Rough figures, taken from calculations and perturbed at random.

The Ec(film) - Ec(substrate) that approximate r²SCAN+rVV10 with HSE06 band edges assigns to the SrCN2(01-12)/WO3(001) interface is about 4.45 eV.
The Eb for Bi_Ge^{•} + H_i′ ⇌ (Bi_Ge-H_i)^{×} (energy released on pairing) that approximate DFT-HSE06 assigns to the H–Bi complex (H_i–Bi_Ge) in Ge is 1.3 eV.
The approximate DFT-r2SCAN prediction for the free energy of grain boundary segregation of W solute in Ti at 650 K is -0.4 eV.
The table lists the approximate r²SCAN+rVV10 with HSE06 band edges Ev(bottom layer) - Ev(top layer) for GaTe on HfSSe (remark: this method failed a lab check: barrier for holes) as about -0.5 eV.
This section concerns vacancy-assisted diffusion of substitutional Cu on Nb sites in Nb, whose Arrhenius activation energy for diffusion in approximate DFT-r2SCAN is 3.57 eV.
The short answer is that the approximate r²SCAN+rVV10 with HSE06 band edges Ev(film) - Ev(substrate) for the Nb2O5(100)/Ta2O5(100) interface is about 0.44 eV.
For the vacancy–Al complex (V_O–Al_Si) in Si2N2O (Cmc2_1), the Eb for neutral defects (energy released on pairing) at the approximate DFT-HSE06 level of theory is about 1.87 eV.
Entry for Te_As at the In0.25Ga0.75As/GaAs(001) interface (1.56·10¹⁴ at./cm²): approximate DFT-HSE06 segregation energy E_seg from the GaAs interior = about -0.09 eV.
Approximate DFT-r2SCAN predicts the segregation energy E_seg from the InP interior for Se_As or Se_P at the In0.5Al0.5As/InP(001) interface (1.43·10¹⁴ at./cm²) to be about 0.0 eV.
For the vacancy–N complex (V_Ga–N_O) in InGaZnO4 (P2/m, ordered alloy phase) (remark: the host may rearrange around N_O–v_Ga(+2)), we find the approximate DFT-HSE06 metastable (2+/3+) level relative to the valence band maximum to be about 0.62 eV.
The change in the band discontinuities ΔEv and ΔEc (InAs minus GaSb) obtained with approximate DFT-HSE06 for Sc in place of Ga at the interface of InAs on GaSb(001) (1.33×10¹⁴ per cm²) is about -0.04 eV.
The value we adopt for the approximate HSE06 (VASP, unrelaxed, k points: 2) energy of segregation from the bulk of an amorphous Ti0.50(Si,Ge)0.50 contact on Si0.5Ge0.5 (sample 9) with the Ge atom at site 4 of layer 1 (coordinated to 3 Ti, 2 Ge and 1 Si) replaced by Ga is about -0.76 eV.
